Estimates, from a fitted model

ML-estimated mean atomic volume [Å³]:
PtBr₂, 27
Ba3Eu4O9, 17.2
Ba3In2Ge2O10, 15.2
RbNaSO₄, 14.9
MnClO₂F₈, 13.6
TlCuNaS₃, 22
Al2Se5, 25
Tl₄MnAs₂O₈, 17.6
Na₂BaMo₂O₈, 15.1
AlNi₃N, 10.5
LaMg3P3, 23
BaBiS3, 27
Ga₂RhGe₄F₇O₄, 15.6
CaGaCu₃ [Pa3̄, cubic], 16.3
RbHf₂(AsO₄)₃, 15.8
RbCo3AsF15, 14.0